crystal	case	functional	surface energy [J/m2]
full-Heusler Co₂ZrSi	(331) face	ML-r2SCAN	2.2